Rough figures, taken from calculations and perturbed at random

beta-gallia, Ca–H defect pair (Ca_Ga–Hᵢ) / approximate HSE06 / E_bind (energy cost of separating the pair) for neutral defects: 4.05 eV
alpha-quartz SiO2 (space group P3221), N on O's site next to interstitial H / approximate HSE06 / (+/0) donor level above the valence band: 0.71 eV
molybdenum(IV) sulfide (MoS₂) (space group P6₃/mmc, No. 194), Ge diffusing interstitially, bulk 2H, +2 charge state / approximate r2SCAN (remark: r2SCAN's barrier changed by -0.16 eV from the smaller supercell to the larger, so it may not be converged in the cell's size) / energy barrier for migration within the (0 0 1) plane: 1.35 eV
boron nitride (BN) (space group F4̄3m, No. 216), boron–nitrogen divacancy (v_B–v_N) / approximate HSE06 (remark: v_N can rearrange into a lower defect) / E_bind (energy cost of separating the pair) for neutral defects: 5.16 eV
sapphire (aluminium oxide), Ca–La defect pair (Ca_Al–La_Al) / approximate HSE06 / (0/-) acceptor level above the valence band: 1.09 eV
wurtzite AlN (space group P63mc), Ca on Al's site next to S on N's site / approximate HSE06 / E_bind (energy cost of separating the pair) for Ca_Al⁺ + S_N⁺ → (Ca_Al–S_N)²⁺: 0.2 eV
baddeleyite (zirconium oxide), Mg–Sr defect pair (Mg_Zr–Sr_Zr) / approximate HSE06 / E_bind (energy cost of separating the pair) for Fermi level in the middle of the gap: -0.42 eV
monoclinic hafnium dioxide, W–vacancy defect pair (W_Hf–v_O) / approximate HSE06 / E_bind (energy cost of separating the pair) for neutral defects: 0.21 eV
ordered Hf₀.₅Zr₀.₅O₂ (space group Pc, No. 7), F–N defect pair (F_O–N_O), ordered alloy phase / approximate HSE06 / E_bind (energy cost of separating the pair) for F_O⁺ + N_O⁺ → (F_O–N_O)²⁺: -0.22 eV
cubic calcium difluoride, vacancy–H defect pair (v_Ca–Hᵢ) / approximate HSE06 / E_bind (energy cost of separating the pair) for v_Ca⁻ + Hᵢ⁺ → (v_Ca–Hᵢ)⁰: 2.06 eV
diamond cubic elemental silicon, Ge–Fe defect pair (Ge_Si–Feᵢ) / approximate HSE06 / (+/0) donor level above the valence band: 0.73 eV
C (space group Fd-3m), Al on C's site next to a vacancy of C / approximate HSE06 (remark: Al_C–v_C(-3) may not be converged) / E_bind (energy cost of separating the pair) for Al_C⁻ + v_C²⁻ → (Al_C–v_C)³⁻: 7.33 eV
gallium monoarsenide (GaAs) (space group F4̄3m, No. 216), diffusion of As-site Se via As vacancies, zinc-blende, -2 charge state / approximate r2SCAN / migration barrier in all three dimensions: 3.37 eV
wurtzite gallium mononitride, Ca–P defect pair (Ca_Ga–P_N) / approximate HSE06 (remark: Ca_Ga–P_N can rearrange into a lower defect) / (+/0) donor level above the valence band: 0.63 eV
zinc(II) sulfide (ZnS) (space group F4̄3m, No. 216), Sb diffusing interstitially, zinc-blende, -1 charge state / approximate HSE06 (remark: In r2SCAN a form with the displaced host atom further from the guest, or the host further rearranged, lies up to 0.2 eV below the lowest compact form) / migration barrier in all three dimensions: 0.37 eV
zinc-blende GaP (space group F-43m), O on P's site next to interstitial H / approximate HSE06 / (2+/0) transition level above the valence band: 0.37 eV